Estimates, from a fitted model

Property summary for Th2Pd17: ML-estimated formation enthalpy, -0.46 eV/atom.

Subject: PuAg4 ML-estimated enthalpy of formation
Hi, the value is -0.09 eV per atom.

NpTi4Se7 (room temperature) — ML-estimated formation enthalpy: -1.38 eV/atom